Estimates from a network trained on simulations for materials that may not exist (not simulated directly)

Calculations on a dilute Zn dopant in body-centered cubic Nb with ML-DFT-r2SCAN yield a solution energy E_sol (elemental solute reference) of -0.06 eV.